Estimates, from a fitted model

Table. ML-estimated atomic volume [Å³].
CsLi2Sb: 30.4
Ba2InO6Re: 14.17
YAlAu: 20.5
Cs2MnSn0.9Ge0.1Te4 (No. 70): 40.7
Ga6BH4Br3: 19.34
TaS6Cl2: 24.2
KLiY2F8: 13.37
Cs2SrO12: 19.37
NdZnSbS: 24.5
Nd2SbN: 24.4
KCa3HfNbO8: 14.16
Sc2Cu3Se6O18: 13.89
SmRuNO: 13.41
Ca3B2P4: 20.7
RbGe2PO6: 14.98
Zr3O3N2: 12.62
YOs4As12: 18.03
Ir3Fe: 13.65
CuPbS2: 22.3
Tl2OsN3Cl3O5: 19.33
Ba0.95Eu0.05Re4: 19.41
BaLa2MnSe5: 27.2
PrV0.08P0.92S: 21.9
Na2BeFe2O5: 11.11
B3PtC: 9.01
KPt5: 18.09
FTe0.9Se0.1: 22.3
KPd2As2: 21.2
SrC4N6: 13.84
K2Na2Gd4Nb1.98P0.02O13: 14.71
Mg2Ga0.3Al0.7 (No. 190): 20.6
In2Co4Te9: 24.5